Learned estimates of DFT results for known or invented materials.

When a (110) slab of Cs₄Ga₂SbSn (Pmmn) is calculated with ML-DFT-r2SCAN, the surface energy is 0.18 J/m2.